Estimates for ideal, clean interfaces

Q: What does surrogate r2SCAN+rVV10 give for the HfMo2(111)/LaGaO3(110) interface (remark: this method failed a lab check: work of separation)?
A: The work of separation is 3.08 J m-2.

Task: estimate the surrogate r2SCAN+rVV10 result for the Au(110)/NbTe4(110) interface.
Answer: work of separation 0.96 J m-2